Q: What does ML-r2SCAN give for Ti0.37Hf0.32Nb0.18Sr0.13O1.96 glass (remark: a learned potential made the glass)?
A: The static dielectric constant is 21.4.

Q: What does ML-r²SCAN+rVV10 give for the Mo-terminated MoB2(0001)/Rh(001) interface (remark: this method failed a lab check)?
A: The work of separation is 5.96 J/m².

Task: estimate the ML-r²SCAN+rVV10 result for Sn(101) (I41/amd) grown on In2O3(100) (Ia-3) (remark: this method failed a lab check).
Answer: work of separation 1.59 J/m²

Q: What does ML-HSE06 give for Ba on Th's site in Ba4ThO6 (R-3c) (remark: further charges may be stable)?
A: The transition level above valence band (0/-1) is 0.73 eV.